# Estimates from a network trained on simulations for real and hypothetical materials

When rhombohedral Cd2 F1 O2 P1 S2 (R3m) is calculated with ML-r²SCAN, the average electron effective mass is 0.36 m_e.

When trigonal Ba3 Nb1 O8 Ti2 (P-3m1) is calculated with ML-r²SCAN+U, the average electron effective mass is 1.84 m_e.

We ran ML-r²SCAN+rVV10 on BaCaCdSbAs (Cmc21) and found that its average electron effective mass is 0.29 m_e.

We ran ML-r²SCAN+rVV10 on orthorhombic S4 Sr1 Y2 (Fddd) and found that its average electron effective mass is 0.55 m_e.

We ran ML-r²SCAN+rVV10 on triclinic I11 Pa1 (P-1) and found that its average electron effective mass is 9.0 m_e.

When Na3Si2SbS7 (C2/c) is calculated with ML-r²SCAN, the average electron effective mass is 1.44 m_e.

When monoclinic Ba2 Cl6 Zn1 (P21/c) is calculated with ML-r²SCAN+rVV10, the average electron effective mass is 0.67 m_e.

When HfZr3Pd4F32 (R-3c) is calculated with ML-r²SCAN+rVV10, the average electron effective mass is 5.4 m_e.

When Cs5In2I9 (P1) is calculated with ML-r²SCAN+rVV10, the average electron effective mass is 1.80 m_e.

When monoclinic C4H12N4O7Zn (C2) is calculated with ML-r²SCAN+rVV10, the average electron effective mass is 7.8 m_e.

When monoclinic F1 Se4 Zr1 (Cm) is calculated with ML-r²SCAN+rVV10, the average electron effective mass is 0.48 m_e.

When C10H5Cl4NS2 (P21) is calculated with ML-r²SCAN+rVV10, the average electron effective mass is 5.8 m_e.

When orthorhombic Be1 S4 Y2 (Pnma) is calculated with ML-r²SCAN, the average electron effective mass is 0.73 m_e.

When monoclinic F8 Ra1 Sc2 (C2/m) is calculated with ML-r²SCAN, the average electron effective mass is 6.3 m_e.

We ran ML-r²SCAN on monoclinic Cl7 Pt1 Tm1 (P21/c) and found that its average electron effective mass is 4.3 m_e.

We ran ML-r²SCAN on monoclinic In1 O8 W2 Y1 (P2/c) and found that its average electron effective mass is 3.3 m_e.

We ran ML-r²SCAN+U+rVV10 on monoclinic Co7 F16 Pb1 (C2) and found that its average electron effective mass is 25.7 m_e.

We ran ML-r²SCAN on orthorhombic F1 Li1 Lu6 O9 (Pna21) and found that its average electron effective mass is 0.55 m_e.

When LiLaCeS4 (Imma) is calculated with ML-r²SCAN+rVV10, the average electron effective mass is 29 m_e.

When Na2MgMnF6 (R3) is calculated with ML-r²SCAN+U, the average electron effective mass is 0.55 m_e.

We ran ML-r²SCAN+rVV10 on orthorhombic Ba1 H4 S3 (Pmc21) and found that its average electron effective mass is 0.87 m_e.

When tetragonal O6 Rh1 Sb1 Ti1 (P42nm) is calculated with ML-r²SCAN, the average electron effective mass is 1.34 m_e.

We ran ML-r²SCAN+U on rhombohedral MnTiF6·6H2O (R-3) and found that its average electron effective mass is 34 m_e.

We ran ML-r²SCAN+rVV10 on triclinic Cl7 Cs1 Sb2 (P-1) and found that its average electron effective mass is 1.62 m_e.